ML-r²SCAN predicts that a (110) slab of monoclinic yttrium tantalum sulfide (YTaS₄) in C2/c (from the bulk band edges) has a VBM depth below vacuum of 6.1 eV.